ML-r²SCAN predicts that Nb3Ru2P3 (P63/mcm, No. 193) has a minimum unscreened ħω_p over polarizations of 2.4 eV. ML-r²SCAN gives SrAg2Ga3 (Cmcm, No. 63) a minimum unscreened ħω_p over polarizations of 2.4 eV.